Neither calculated nor measured, every value below is a machine-learned model's estimate of what the named method would find. Some random noise has been added.

Applied to the Cu(001)/α-MoB-type MoB(112) boundary decorated with 10.4 Al atoms per square nanometre (remark: this method has passed no lab check, and failed one on pairs that react), estimated r2SCAN+rVV10 gives the impurity-modified work of separation as 3.5 J/m2.
In the case of an interstitial Mo atom at the interface of Yb3Ge5 on Ge(001) (remark: an idealized interface), the interfacial segregation energy (energy at the preferred interface site, taking the semiconductor interior as zero) from estimated r2SCAN is -2.5 eV.
The binding energy (neutral pair relative to its separate neutral parts, positive if bound) that estimated HSE06 assigns to a single Mn interstitial immediately neighbouring a single Zn interstitial in Hf0.5Zr0.5O2 in hafnia's polar orthorhombic form, with Hf and Zr in alternate (001) planes is 0.6 eV.
Modelling one Fe atom in place of a host Cd atom as a nearest neighbour of a single Si atom replacing Te in CdTe (F-43m) (remark: all defects neutral) with estimated HSE06, one finds that the defect-defect binding energy is 2.0 eV.
Method: estimated HSE06; property: pair binding energy (energy of the isolated neutral defects minus that of the neutral pair); structure: C occupying one Si site with the Mn_Ge substitutional defect as its nearest neighbour in SiGe, ordered as zinc blende (the real alloy is random); value: 0.54 eV.
